According to ML-r²SCAN, O4RaW (I4_1/a, tetragonal) has a hole effective mass of 5.0 m_0.
At the ML-r2SCAN+rVV10 level, CaInNa2Pt (P3m1, trigonal) shows a shear modulus of elasticity of 9.0 GPa.